These calculated values have been blurred a little, so none is exact

monoclinic HfO2, calcium at a hafnium site paired with substitutional fluorine on the oxygen sublattice
functional: approximate HSE06
remark: the host may rearrange around Ca_Hf–F_O(+1)
E(+1/-1) − E_VBM: 0.43 eV

4H-SiC [P63mc], Cl replacing a C atom next to a C interstitial
functional: approximate HSE06
remark: Cl_C–C_i(+1) has rearranged away from the named sites
complex binding energy, Cl_C(+1) + C_i(0) → Cl_C–C_i(+1): 4.02 eV

α-Al2O3, Al vacancy adjacent to the Hf-on-Al substitution
functional: approximate HSE06
-1/-2 ionization level above the VBM: 1.59 eV